Neural-network predictions for possibly hypothetical materials (not simulated directly).

ML-r²SCAN+rVV10 run on P6_3/mcm Ta5N6 (10-10) on a P4bm Ba2TiSi2O8 (100) substrate (remark: this method failed a lab check) finished: work of interfacial separation = 2.04 J/m2
ML-r²SCAN+rVV10 run on F-43m ScPtSb(110) on Pnna SnWO4(010) (remark: this method failed a lab check) finished: work of interfacial separation = 0.91 J/m2
ML-r²SCAN+rVV10 run on P-3m1 MgBe2N2(0001) on P21/m TaSe3(10-1) (remark: this method failed a lab check) finished: work of interfacial separation = 0.37 J/m2
ML-r²SCAN+rVV10 run on Fm-3m Pb (110) on a Fm-3m Ag (110) substrate (remark: this method failed a lab check) finished: work of interfacial separation = 1.50 J/m2
ML-r²SCAN+rVV10 run on Pm-3m KZnF3 (100) on a Fd-3m Si (100) substrate, fit 2 (remark: this method failed a lab check) finished: work of interfacial separation = 1.21 J/m2
ML-r²SCAN+rVV10 run on I4_1md TaAs (101) on a P6/mmm BaAg5 (10-10) substrate (remark: this method failed a lab check) finished: work of interfacial separation = 1.96 J/m2
ML-r²SCAN+rVV10 run on Fm-3m CoSi2 (110) on a Pnma BaCl2 (100) substrate (remark: this method failed a lab check) finished: work of interfacial separation = 0.45 J/m2
ML-r²SCAN+rVV10 run on Pmn21 Cu2ZnSiS4(110) on I4/mmm Ba2ZrO4(001) (remark: this method failed a lab check) finished: work of interfacial separation = 0.64 J/m2
ML-r²SCAN+rVV10 run on P63/mmc Ti(10-11) on Fm-3m CaO(100) (remark: this method failed a lab check) finished: work of interfacial separation = 1.42 J/m2
ML-r²SCAN+rVV10 run on F-43m NbRuSb (110) on a Pnma CaSc2O4 (001) substrate (remark: this method failed a lab check) finished: work of interfacial separation = 1.52 J/m2
ML-r²SCAN+rVV10 run on I-42d CaGeN2(001) on P-3m1 SrMg2N2(10-11), fit 2 (remark: this method failed a lab check) finished: work of interfacial separation = 1.60 J/m2
ML-r²SCAN+rVV10 run on Fm-3m Co2MnGa (110) on an I4_1/amd HfSiO4 (101) substrate (remark: this method failed a lab check) finished: work of interfacial separation = 1.35 J/m2
ML-r²SCAN+rVV10 run on Fm-3m ZrO2 (110) on a Pna2_1 CdP2 (010) substrate (remark: this method failed a lab check) finished: work of interfacial separation = 0.84 J/m2
ML-r²SCAN+rVV10 run on Ibam Ba2ZnBi2 (011) on a C2/c CdSiO3 (100) substrate (remark: this method failed a lab check) finished: work of interfacial separation = 1.64 J/m2
ML-r²SCAN+rVV10 run on P6/mmm SrPd5 (10-10) on a Pa-3 PtP2 (100) substrate (remark: this method failed a lab check) finished: work of interfacial separation = 3.13 J/m2
ML-r²SCAN+rVV10 run on Pm-3n Nb3Sn (111) on a Fm-3m K2PtCl6 (110) substrate, fit 3 (remark: this method failed a lab check) finished: work of interfacial separation = 2.15 J/m2
ML-r²SCAN+rVV10 run on Fm-3m NiSi2 (111) on a Fm-3m NbC (100) substrate, fit 2 (remark: this method failed a lab check) finished: work of interfacial separation = 1.81 J/m2
ML-r²SCAN+rVV10 run on P-3m1 Nd2O2S (0001) on a F-43m GaP (111)A substrate, fit 2 (remark: this method failed a lab check) finished: work of interfacial separation = 1.35 J/m2
ML-r²SCAN+rVV10 run on I4_1/amd HfSiO4 (100) on a Fm-3m K2O (110) substrate (remark: this method failed a lab check) finished: work of interfacial separation = 1.63 J/m2
ML-r²SCAN+rVV10 run on Fm-3m Ir (110) on a C2/m As2Te3 (001) substrate (remark: this method failed a lab check) finished: work of interfacial separation = 3.36 J/m2
ML-r²SCAN+rVV10 run on R-3m RbTbSe2 (0001) on a Pm-3m NiAl (110) substrate (remark: this method failed a lab check) finished: work of interfacial separation = 0.35 J/m2
ML-r²SCAN+rVV10 run on R-3 MgPdF6 (01-12) on a C2/m TiO (20-1) substrate (remark: this method failed a lab check) finished: work of interfacial separation = 5.19 J/m2
ML-r²SCAN+rVV10 run on P2_13 PdGa (100) on a Pbcn W2C (010) substrate (remark: this method failed a lab check) finished: work of interfacial separation = 3.49 J/m2
ML-r²SCAN+rVV10 run on Fm-3m NiSi2(110) on P212121 BaSiO3(001) (remark: this method failed a lab check) finished: work of interfacial separation = 0.69 J/m2
ML-r²SCAN+rVV10 run on P4/mmm Ba2Nb5O9 (001) on a P4_12_12 TeO2 (101) substrate (remark: this method failed a lab check) finished: work of interfacial separation = 1.46 J/m2
ML-r²SCAN+rVV10 run on R-3m RbNdS2(10-11) on Cmcm SrSn(010) (remark: this method failed a lab check) finished: work of interfacial separation = 0.59 J/m2
ML-r²SCAN+rVV10 run on Im-3m Na(110) on C2/m NbAs2(20-1) (remark: this method failed a lab check) finished: work of interfacial separation = 1.48 J/m2
ML-r²SCAN+rVV10 run on P-31c Ti3O (0001) on a R-3m RbDyO2 (10-14) substrate (remark: this method failed a lab check) finished: work of interfacial separation = 1.41 J/m2
ML-r²SCAN+rVV10 run on R-3 ZnPtF6 (01-12) on an I-42d CuAlS2 (101) substrate (remark: this method failed a lab check) finished: work of interfacial separation = 1.03 J/m2
ML-r²SCAN+rVV10 run on Fm-3m SrS(100) on F-43m SiSn(110) (remark: this method failed a lab check) finished: work of interfacial separation = 0.41 J/m2
ML-r²SCAN+rVV10 run on Cmcm TiSi2 (001) on a Pm-3m KMgF3 (100) substrate, fit 3 (remark: this method failed a lab check) finished: work of interfacial separation = 0.52 J/m2
ML-r²SCAN+rVV10 run on Pnma Pt3Ge2 (101) on a F-43m BeTe (110) substrate (remark: this method failed a lab check) finished: work of interfacial separation = 1.02 J/m2